Surrogate-model predictions

When N occupying one O site paired with a single N atom replacing O at nearest-neighbour distance in o-HfO2 in Pca21 is calculated with ML-HSE06, the binding energy associated with N_O(+1) + N_O(+2) → N_O–N_O(+3) is 3.03 eV.
We ran ML-estimated HSE06 on the In_C-S_C pair in diamond and found that its binding energy of the pair in charge state -1 is 0.91 eV.
When a defect pair of vanadium at an interstitial site and a bromine atom occupying a carbon lattice site in 4H-carborundum is calculated with estimated HSE, the binding energy for n-type limit, E_F = E_c (isolated defects minus complex) is 1.31 eV.
When a Na atom at an interstitial site beside Si in place of one Ge atom in rutile GeO2 is calculated with ML-estimated HSE06, the reaction energy gain for Si_Ge(0) + Na_i(+1) → Si_Ge–Na_i(+1) is 0.09 eV.
When one Ag atom in place of a host Si atom as a nearest neighbour of the Ni interstitial in diamond cubic Si is calculated with estimated HSE06, the binding energy (Fermi level at mid-gap) is 0.8 eV.
When an extra Li atom between lattice sites immediately neighbouring the Li-on-W substitution in 2H-WSe2 in P63/mmc is calculated with ML-HSE06, the energy lowering upon pairing, Li_W(-1) + Li_i(+1) → Li_W–Li_i(0) is 0.93 eV.
When substitutional Sc on the Cu sublattice paired with a missing Cu atom in cuprite Cu2O is calculated with estimated HSE06, the binding energy of the complex formed via Sc_Cu(+2) + v_Cu(-1) → Sc_Cu–v_Cu(+1) is 1.66 eV.
When a missing Ge atom paired with a Fe atom at an interstitial site in diamond-cubic Ge is calculated with ML-estimated HSE06, the stabilization energy of the pair in v_Ge(-2) + Fe_i(+1) → v_Ge–Fe_i(-1) is 1.79 eV.
When substitutional Zr on the Y site and Li at a site normally held by Y on neighbouring sites in cubic Y2O3 in Ia-3 is calculated with estimated HSE06, the binding energy (positive if they attract) (between neutral defects) is 4.48 eV.
We ran estimated HSE06 on a nearest-neighbor pair of Ca substituting for Al and Ba replacing an Al atom in α-Al2O3 and found that its binding energy (positive if they attract) (Ba_Al(0) + Ca_Al(-1) → Ba_Al–Ca_Al(-1)) is 0.62 eV.
We ran estimated HSE06 on a single Cd atom replacing Zn with B substituting for Ga as its nearest neighbour in InGaZnO4 in P2/m (an ordered alloy) and found that its binding energy for all-neutral constituents is 0.21 eV.
When a nearest-neighbor pair of substitutional silicon on the aluminum sublattice and sulfur at an oxygen site in rhombohedral perovskite LaAlO3 is calculated with ML-HSE06, the energy lowering upon pairing, S_O(+6) + Si_Al(+1) → S_O–Si_Al(+7) is -0.79 eV.
When the V_Sb-Co_i complex in zinc-blende GaSb is calculated with ML-HSE06, the binding energy (attraction positive) for v_Sb(-1) + Co_i(+1) + e⁻ → v_Sb–Co_i(-1) is 1.21 eV.
When one Te atom in place of a host N atom immediately neighbouring Lu on the Si sublattice in β-Si3N4 is calculated with estimated HSE06, the fixed-charge binding energy (q = 0) is 1.03 eV.
We ran estimated HSE06 on the S_O-C_i complex in c-In2O3 and found that its complex binding energy with E_F at the conduction band's bottom is 0.38 eV.
We ran estimated HSE06 hybrid DFT on zinc-site carbon adjacent to vanadium in an interstitial position in wurtzite ZnO in P6_3mc and found that its binding energy Eb for (C_{Zn}–vanadium_{i})^{3+} formed from C_{Zn}^{2+} + vanadium_{i}^{+} (energy released on pairing) is 0.61 eV.
When the Nb-on-Zn substitution and the Hf-on-Zn substitution on neighbouring sites in cubic ZnSe is calculated with surrogate HSE06, the reaction energy gain for Hf_Zn(+1) + Nb_Zn(0) → Hf_Zn–Nb_Zn(+1) is 0.67 eV.
We ran ML-estimated HSE06 on the first-neighbour pair formed by interstitial Fe and the H_i defect in zinc-blende GaP and found that its association energy for Fe_i(+1) + H_i(-1) → Fe_i–H_i(0) is 1.19 eV.
We ran ML-HSE06 on the As_Zr-N_O pair in m-ZrO2 and found that its reaction energy gain for As_Zr(+1) + N_O(-1) → As_Zr–N_O(0) is 1.08 eV.
We ran ML-estimated HSE06 on the Na_Ce-W_Ce complex in fluorite CeO2 and found that its neutral-state association energy is 4.58 eV.
We ran ML-HSE06 on an extra, interstitial Fe atom beside an extra, interstitial Cl atom in cubic ZnTe and found that its binding energy (Fermi level at mid-gap) is 0.42 eV.
When the Mg_Sn-Te_O pair in rutile SnO2 is calculated with estimated HSE06, the binding energy (attraction positive) for Mg_Sn(0) + Te_O(+4) → Mg_Sn–Te_O(+4) is 4.79 eV.
When one Be atom in place of a host La atom and S substituting for O side by side in hexagonal La2O3 is calculated with estimated HSE06, the energy released by the reaction Be_La(-1) + S_O(0) → Be_La–S_O(-1) is 1.27 eV.
When Mg replacing a Ga atom paired with a Fe_i interstitial in zinc-blende GaAs in F-43m is calculated with ML-HSE06, the pair binding energy at total charge -1 is 0.18 eV.
When B substituting for Ga next to the B-on-Ga substitution in wurtzite GaN is calculated with ML-estimated HSE06, the binding energy when E_F lies at mid-gap is -0.05 eV.
We ran surrogate HSE06 on the Fe_Al-Fe_Al pair in wurtzite AlN in P63mc and found that its binding energy associated with Fe_Al(-1) + Fe_Al(0) → Fe_Al–Fe_Al(-1) is 0.28 eV.
We ran ML-estimated HSE06 on Cl on the As site next to interstitial H in zinc-blende BAs and found that its binding energy of the complex formed via Cl_As(+1) + H_i(-1) → Cl_As–H_i(0) is 1.71 eV.
We ran ML-predicted HSE06 on the nearest-neighbour pair of the O-on-Be substitution and Ti substituting for Be in wurtzite BeO in P63mc and found that its energy lowering upon pairing, O_Be(-4) + Ti_Be(0) → O_Be–Ti_Be(-4) is 2.37 eV.
When Sc substituting for Ga and the P_Ga substitutional defect on neighbouring sites in monoclinic Ga2O3 is calculated with ML-HSE06, the binding energy of the +2 complex is 0.15 eV.
When a complex of a Lu_Mg substitution and a Zn atom occupying a Mg site in periclase (MgO) is calculated with surrogate HSE06, the binding energy of the pair in charge state +2 is -0.3 eV.
We ran ML-estimated HSE06 on a B_Cd substitution next to an O_i interstitial in zinc-blende CdTe and found that its binding energy for B_Cd(+1) + O_i(0) → B_Cd–O_i(+1) is 0.41 eV.
When a vacancy of Mo next to interstitial vanadium (V, which isn't a vacancy) in 2H-MoS2 in P63/mmc is calculated with ML-HSE06, the complex binding energy (n-type limit, EF = Ec, energy released on pairing) is 3.3 eV.